Machine-learning estimates, not calculations

CuInSe₂(110) covered by MgAu(110) | ML-predicted r2SCAN+rVV10 (remark: this method failed a lab check: work of separation) | work of interfacial separation: 1 J m⁻²
TaBO₄(100) covered by InN(11-20) | ML-predicted r2SCAN+rVV10 | work of interfacial separation: 1.1 J m⁻²
BiO₂(111) covered by ZrIr₃(100) | ML-predicted r2SCAN+rVV10 (remark: this method failed a lab check: work of separation) | work of interfacial separation: 5.4 J m⁻²
Ba₂PbO₄(001) covered by Cu₂SnTe₃(010) | ML-predicted r2SCAN+rVV10 (remark: this method failed a lab check: work of separation) | work of interfacial separation: 0.6 J m⁻²
Ti₃SiC₂(0001) covered by PtGe(011) | ML-predicted r2SCAN+rVV10 | work of interfacial separation: 3.8 J m⁻²
Pm-3n W(111) on Pnma CaH2(001) | ML-predicted r2SCAN+rVV10 (remark: this method failed a lab check: work of separation) | work of interfacial separation: 2.5 J m⁻²
Ag₂F(01-11) covered by InTe(100) | ML-predicted r2SCAN+rVV10 | work of interfacial separation: 0.9 J m⁻²
LuRh₂(110) covered by PdSb₂(110) | ML-predicted r2SCAN+rVV10 | work of interfacial separation: 3.1 J m⁻²
Pm-3m BaSnO3(100) on P-3m1 ThCu2P2(0001) | ML-predicted r2SCAN+rVV10 | work of interfacial separation: 1 J m⁻²
Na₂HgO₂(110) covered by TbN(100) | ML-predicted r2SCAN+rVV10 | work of interfacial separation: 1.2 J m⁻²
BaZrO₃(100) covered by NaMgAs(101) | ML-predicted r2SCAN+rVV10 | work of interfacial separation: 1.5 J m⁻²
SrS(100) covered by K₂MgH₄(001) | ML-predicted r2SCAN+rVV10 | work of interfacial separation: 0.2 J m⁻²